Formula	Symmetry	Method	Reflectance (633 nm) [%]
Sc4Pd5Al	#123	ML-r2SCAN	57.9
ordered ScSn0.5Ge0.5	#194	ML-r2SCAN	51.6